Surrogate-model predictions for materials that may not exist:

Formula; Symmetry; Theory; Electron effective mass along the c axis [m_0]
YCoAgBi3PdO10; P1; ML-r²SCAN+U; 2.30
LiIn2Ag3Cl10; C2/c; ML-r²SCAN+rVV10; 0.43
La4Ag2Sn3As4P2; P21; ML-r²SCAN+rVV10; 0.90
LTT Pr2NiO4; -; ML-r²SCAN+U; 0.66